Estimates, from a fitted model

Columns: ML-estimated average atomic volume [Å³]; ML-estimated coefficient of linear thermal expansion [×10⁻⁶ K⁻¹]; ML-estimated bulk modulus B [GPa]
Tb3Al4.4In0.6S12: 21.4 10 65
Na3Zn2AsO6: 13.24 14 65
Fe0.7Ga0.3RhTeO6: 10.85 6.3 197
Na2FeTeP3O12: 12.73 12 65
PH3SrC2O3: 12.00 21 29.6
KZnP3O9 [P-6c2, #188]: 14.06 13 47.4
CaHBrO4: 13.52 27 38.3
NaFeSb: 21.9 24 42.6
Na3Nb3Ge2O13 [P-62m, #189]: 12.74 10 93
ZrAsS: 18.64 10 114
CeGd9Zn2Pd12: 21.1 14 88
Hf3Mg3MoAs8: 19.49 10 89
HfNiB2 [Pnma, #62]: 10.26 7.8 232
SrNiPO4: 12.39 12 91
Cs3PdI4NO3: 34.3 34 13.9
Zn2CaTaO6 [Fm-3m, #225]: 11.64 10 150